Rough figures, taken from calculations and perturbed at random

| crystal | space group | system | functional | remark | ε(+2/+1) − E_v [eV] |
|---|---|---|---|---|---|
| HfO2 | Pca21 | F on O's site next to interstitial O | approximate HSE06 hybrid DFT | the host may rearrange around F_O–O_i(+2); the host may rearrange around F_O–O_i(+1) | 0.67 |